Estimates, from a fitted model

For each compound: ML-estimated Debye temperature [K]; ML-estimated formation enthalpy [eV/atom]; ML-estimated thermal conductivity κ [W/(m K)]; ML-estimated isotropic shear modulus [GPa]
Sn<sub>2</sub>Na<sub>2</sub>Sb<sub>2</sub>O [I4/mmm, #139] = 180, -0.66, 1.90, 14.5
Nb0.5V1.5NiC = 510, -0.42, 20.9, 103
Mo<sub>3</sub>Mg = 400, 0.06, 27.1, 83
Sn<sub>0.9</sub>In<sub>0.1</sub>Te = 190, -0.30, 1.58, 20.0
V0.68W0.32 = 350, -0.06, 43.3, 61
CuAs2 [Pnnm] = 300, -0.07, 15.8, 40.6
SmTiGe2Rh2 = 330, -0.92, 8.6, 63
SnPd<sub>2</sub>V = 210, -0.41, 8.5, 36.1
Au<sub>2</sub>Rb = 150, -0.28, 34.2, 18.1
RbLuSe<sub>8</sub>Mo<sub>2</sub> = 150, -0.84, 1.15, 10.0
CoW<sub>2</sub>P = 360, -0.28, 9.1, 124
BGdNi<sub>3.9</sub>Co<sub>0.1</sub> = 400, -0.43, 20.5, 75
Al<sub>8</sub>V<sub>4</sub>Y = 570, -0.32, 11.1, 84
Co<sub>3</sub>Ge<sub>2</sub>Te<sub>6</sub> = 200, -0.19, 1.61, 20.3
NiInPr = 220, -0.50, 9.6, 28.6
Au0.3Pt0.7Te2 [P-3m1] = 190, -0.22, 4.91, 28.4
RbCo0.25Cu0.75F3 = 300, -2.46, 1.63, 25.9
TaMn = 390, -0.17, 48.0, 119
SrSB = 370, -1.44, 7.1, 38.0
YGeRe<sub>2</sub>C = 300, -0.39, 13.4, 77
GaCaAs = 300, -0.79, 2.67, 34.3
BiAg<sub>4</sub>Y = 190, -0.29, 6.1, 26.8
Nb<sub>8.74</sub>Mo<sub>4.26</sub> = 340, -0.09, 74, 60
LaCu<sub>0.32</sub>Cs<sub>0.08</sub>Te<sub>2</sub> = 190, -1.45, 0.73, 23.5